compound, symmetry, method, logarithmic derivative of the magnetic moment with respect to volume
FeIr5P, P4/mmm, ML-r²SCAN, 0.65
O4 Ru1 Sb1, P2_1/c, ML-r²SCAN, 0.54
Y4MnOSe6, P-6m2, ML-r²SCAN, 0.15
Fe1 In1 Ir2, P4/mmm, ML-r²SCAN, 0.44
Ni1 Pt3, Pm-3m, ML-r²SCAN, 1.24
Hf1 Mn2 Nb1, P4/mmm, ML-r²SCAN, 5.09
CaTl2CuF6, P21/c, ML-r²SCAN, 0.02
Mn1 O6 Sn1 Zn2, R-3m, ML-r2SCAN+U, 0.37
Bi2 C1 Ce2 Y2, I4/mmm, ML-r2SCAN+rVV10, 1.04
B2 Ru3 Ta1, P1, ML-r²SCAN, 5.14
Co6 Pd1 Zn5, Cmmm, ML-r²SCAN, 0.77
Cd1 Fe1 Ir1 Y1, I-4m2, ML-r²SCAN, 0.53
Cr7 Pt48 Ru1 Ti8, R3m, ML-r²SCAN, 0.78
B2 Ni2 Re1 Ta1 Ti2, C2, ML-r²SCAN, 4.30
Cs3NiBr5, I4/mcm, ML-r2SCAN+U+rVV10, 0.02
Y2CoGe2, C2/m, ML-r²SCAN, 1.54